- CdSiAsP in No. 62: ML-r²SCAN Debye temperature from the mean phonon frequency 438 K
- tantalum oxytrifluoride (TaOF<sub>3</sub>) in No. 2: ML-r²SCAN+rVV10 Debye temperature from the mean phonon frequency 632 K
- Rb<sub>3</sub>CrH<sub>6</sub> in No. 225: ML-r²SCAN Debye temperature from the mean phonon frequency 1161 K
- In<sub>3</sub>ZrS<sub>6</sub> in No. 11: ML-r²SCAN Debye temperature from the mean phonon frequency 358 K
- Zn<sub>4</sub>MnSe<sub>4</sub>Te in No. 44: ML-r²SCAN Debye temperature from the mean phonon frequency 280 K
- Mn3Ga14Sb12Se40 in Cm: ML-r²SCAN+rVV10 Debye temperature from the mean phonon frequency 265 K
- CaScIr<sub>2</sub>PdPt<sub>3</sub> in No. 1: ML-r²SCAN Debye temperature from the mean phonon frequency 268 K
- terbium oxytelluride (Tb<sub>2</sub>O<sub>2</sub>Te) in No. 139: ML-r²SCAN Debye temperature from the mean phonon frequency 465 K
- Cs3V2Br9 in P63/mmc: ML-r²SCAN+U+rVV10 Debye temperature from the mean phonon frequency 206 K
- Zr<sub>5</sub>Sn<sub>3</sub>P in No. 193: ML-r²SCAN Debye temperature from the mean phonon frequency 320 K
- potassium lanthanum sulfide (KLaS<sub>2</sub>) in No. 166: ML-r²SCAN+rVV10 Debye temperature from the mean phonon frequency 303 K
- Sr<sub>3</sub>RuO<sub>5</sub> in No. 15: ML-r²SCAN+rVV10 Debye temperature from the mean phonon frequency 548 K
- Na<sub>2</sub>ZrSi<sub>2</sub>O<sub>7</sub> in No. 2: ML-r²SCAN Debye temperature from the mean phonon frequency 823 K
- LaAgSb<sub>2</sub> in No. 129: ML-r²SCAN+rVV10 Debye temperature from the mean phonon frequency 195 K
- LaFeC2 in Cmce: ML-r²SCAN Debye temperature from the mean phonon frequency 708 K
- Ba<sub>6</sub>Sc<sub>6</sub>Ti<sub>2</sub>Zn<sub>3</sub>N<sub>11</sub> in No. 8: ML-r²SCAN Debye temperature from the mean phonon frequency 527 K